Machine-learning estimates, not calculations

According to surrogate r2SCAN+rVV10, ZnO(10-10) (P6<sub>3</sub>mc) covered by TiH<sub>2</sub>(101) (I4/mmm) (remark: this method failed a lab check: work of separation) has a work of interfacial separation of 2.19 J/m2.
According to surrogate r2SCAN+rVV10, Fd-3m LaPt2(111) on P63/mmc AuSn(0001) has a work of interfacial separation of 2.92 J/m2.
At the surrogate r2SCAN+rVV10 level, MoP<sub>2</sub>(010) (Cmc2<sub>1</sub>) covered by W<sub>5</sub>Si<sub>3</sub>(100) (I4/mcm) shows a work of interfacial separation of 2.16 J/m2.
According to surrogate r2SCAN+rVV10, NbAs<sub>2</sub>(20-1) (C2/m) covered by TiSi(001) (Pnma) has a work of interfacial separation of 2.07 J/m2.
At the surrogate r2SCAN+rVV10 level, Ti<sub>9</sub>Se<sub>2</sub>(010) (Pbam) covered by In(101) (I4/mmm) shows a work of interfacial separation of 1.65 J/m2.
According to surrogate r2SCAN+rVV10, RuSe<sub>2</sub>(100) (Pa-3) covered by BaHCl(001) (P4/nmm) has a work of interfacial separation of 0.64 J/m2.
At the surrogate r2SCAN+rVV10 level, Pm-3m CoAl(110) on Fm-3m Pd(100) shows a work of interfacial separation of 4.46 J/m2.
According to surrogate r2SCAN+rVV10, NdSb(100) (Fm-3m) covered by ScNi<sub>2</sub>(100) (Fd-3m) has a work of interfacial separation of 2.09 J/m2.